{"formula": "ordered Sc0.25Ga0.75N", "sg": "Cm", "case": "point defect Ba_Ga", "xc": "ML-r²SCAN with HSE06 band edges", "remark": "further charges may be stable", "transition level above valence band (0/-1) [eV]": 1.1}
{"formula": "C17H19ClN2S", "sg": "I4/mmm", "xc": "ML-r²SCAN+rVV10", "predicted band gap [eV]": 2.9}